Properties predicted by machine learning for materials that may not exist.

With ML-r2SCAN+rVV10 with HSE06 band edges, we obtain for R-3m RbLuO2(0001) on R-3m RbSmO2(0001) (remark: 4f levels left out) a valence offset (film less substrate) of 0.09 eV.